Learned estimates of DFT results for materials that may not exist (not simulated directly):

| Formula | Space group | Functional | Gap slope with pressure [meV/GPa] |
|---|---|---|---|
| Hg2GeO4 | Pnma | ML-r2SCAN+U | -5 |